# Values estimated by a neural network for real and hypothetical materials

ML-r2SCAN+rVV10 with HSE06 band edges run on SnO(001) (litharge type) covered by Al(001) finished: n-SBH = -0.22 eV
ML-r2SCAN+U and HSE06 run on ZnCdSrF6 in P-31c finished: static relative permittivity = 7.3
ML-DFT (r2SCAN) run on CH5BN2S in Pnma finished: hole eff. mass = 3.00 mₑ
ML-DFT (r2SCAN) run on hexagonal CuTaTiB₆ in #183 finished: shear elastic modulus = 175 GPa